Compound  Symmetry  Case  Functional  Remark  Result
Be5Te3Se2  I-4m2  O on Te's site, in the growth that favours it most  ML-r2SCAN with HSE06 band edges  further charges may be stable  formation energy with the Fermi level at midgap 2.4 eV
Cmcm BaPdS2(010) on Cmcm Ca3VN3(100)  -  -  ML-r2SCAN+rVV10 with HSE06 band edges  -  valence band discontinuity ΔE_v (positive if higher in BaPdS2) -0.7 eV
Ag4SeS  I41md  temperature: 300  ML-r2SCAN+rVV10  -  average lattice thermal conductivity κ_L at room temperature without isotope scattering (Boltzmann transport equation, r2SCAN) 0.4 W m-1 K-1
amorphous Hf58Si27Y15 oxynitride with 24% N  -  -  ML-r2SCAN+rVV10  a learned potential made the glass  formation energy -3.0 eV atom⁻¹